the Ge/Cd0.5625Zn0.4375S interface, (001) orientation, at the in-plane lattice constant of Si0.625Ge0.375 was studied in ML-HSE06 with spin–orbit coupling (remark: this method failed a lab check), where its CBM of Zn0.4375Cd0.5625S relative to Ge equals -0.33 eV.